Estimated by a model fitted to DFT

compound	theory	work of separation [J/m²]
P-31m Ta2N(10-10) on Pm-3m YAg(110)	ML-predicted r²SCAN+rVV10	2.78
orthorhombic Ir2Si (010) deposited on cubic YIr2 (110)	ML-predicted r²SCAN+rVV10	4.71